A fitted model's guesses for possibly hypothetical materials.

ML-DFT (r2SCAN) run on YRh2Ga2 (space group I4/mmm) finished: electron-phonon resistivity at 300 K = 19 μΩ-cm
ML-hybrid DFT (HSE06) run on CaBi2SiO6 (space group P42/mcm) finished: ε_inf = 4.8
ML-HSE06 on a learned potential's paths run on GdBiO3 (space group No. 84), O vacancy (V_O) diffusion, ion charge: -2, path: the easiest finished: migration barrier = 0.5 eV
ML-DFT (r2SCAN) run on La2Cu(SeO3)4 (1 2 1) surface (space group No. 14) finished: specific surface energy = 0.4 J/m2
ML-DFT (r2SCAN) run on a-Hf20.7Zr13.3Al3O44.1N18.9 (remark: a learned potential made the glass) finished: static dielectric constant = 24
ML-DFT (r2SCAN) run on V3NbO4(AsO4)4 (space group P21) finished: B0 = 43 GPa
ML-r2SCAN and r2SCAN+rVV10 run on Bi3CuS5 (space group C2/m) finished: ε_inf = 14
ML-r2SCAN+rVV10 run on Sr2SnSe2S2 (space group No. 11) finished: hole effective mass = 0.7 m0
ML-hybrid DFT (HSE06) run on InGaTe3 (space group R-3), (10-14) surface, from the bulk band edges finished: ionization potential = 5.7 eV
ML-DFT (r2SCAN) run on Zn3O(SO4)2 (space group C2/c), (021) surface finished: ionization potential = 7.8 eV
ML-r2SCAN+rVV10 run on C (space group P63/mmc), dilute Ga solute finished: enthalpy of solution from the pure element = 6.9 eV
ML-DFT (r2SCAN) run on Nb3Ni gate on a-HfO2 (remark: a learned potential made the glass; this method failed a lab check) finished: effective work function = 3.8 eV
ML-r2SCAN+rVV10 run on amorphous boron-selenium-sulfur (21 at.% B, 36 at.% Se and 43 at.% S) (remark: a learned potential made the glass) finished: tensile modulus = 14 GPa
ML-DFT (r2SCAN) run on Ti5NaAs2 (space group I4/mcm), (112) surface finished: WF = 3.3 eV
ML-r2SCAN with HSE06 band edges run on Na2Zn14Ni2Hg16Ge2O35 (space group C2/m), La on Hg's site, in the growth that favours it most (remark: further charges may be stable) finished: formation energy with the Fermi level at midgap = 2.1 eV
ML-DFT (r2SCAN) run on PdGa (20-21) surface (space group No. 191) finished: specific surface energy = 1.2 J/m2
ML-r2SCAN+rVV10 with HSE06 band edges run on fcc Pt(100)/rhombohedral Al4C3(0001) (remark: this method failed a lab check) finished: ΦBn = 1.1 eV
ML-r2SCAN+rVV10 run on MgCd2Te3 (space group P3m1) finished: B0 = 41 GPa
ML-r2SCAN+rVV10 with HSE06 band edges run on Nb(110) coating on Ta2O5(100) finished: ΦBn = 0.8 eV
ML-r2SCAN with HSE06's shift run on amorphous Ge26Sn53S21 (remark: a learned potential made the glass; this method failed a lab check) finished: estimated E_Tauc = 0.3 eV
ML-DFT (r2SCAN) run on GaSn2TaO6 (space group P1) finished: ε_inf = 5.3
ML-DFT (r2SCAN) run on LuZr2MoW4C8 (space group R3m) finished: electron-phonon resistivity at 300 K = 94 μΩ-cm
ML-DFT (r2SCAN) run on La2Au3Ga4Sb (space group No. 115), Ga–Sb antisite pair, charge: 0 finished: ΔE for site exchange of a nearby atom pair = 0.0 eV
ML-DD-r2SCANH with spin-orbit coupling run on ZnSnN2 (zinc tin nitride) (space group No. 122) finished: estimated bandgap energy = 1.1 eV
ML-hybrid DFT (HSE06) run on YN (yttrium(III) nitride) (space group No. 225), vanadium substituting for Y (remark: further charges may be stable) finished: ε(0/-1) − Ev = 1.1 eV
ML-HSE06 + SOC run on InAs/In0.875Al0.125P on InP(001) (remark: this method failed a lab check) finished: barrier height for holes going from InAs to In0.875Al0.125P = 0.6 eV
ML-r2SCAN+rVV10 run on bilayer NbCrSe5 (remark: this method failed a lab check) finished: work of separation = 0.41 J/m2
ML-DFT (r2SCAN) run on Sc3CoIr2 (space group P-3m1), (01-12) surface finished: WF = 4.0 eV
an ML model of a learned potential run on amorphous Ge24Si16Ga6Te54 finished: density = 4.8 g cm⁻³
ML-DFT (r2SCAN) run on Al2Ta3N7 (space group No. 113) finished: optical dielectric constant calculated with r2SCAN = 9
ML-r2SCAN+rVV10 run on hexagonal NdGa2(10-11)/tetragonal SnO(001) (remark: this method failed a lab check) finished: work of separation = 0.7 J/m2
ML-r2SCAN+rVV10 with HSE06 band edges run on monolayer PtS2 on Mo(110) (remark: this method failed a lab check) finished: ΦBn = 1.3 eV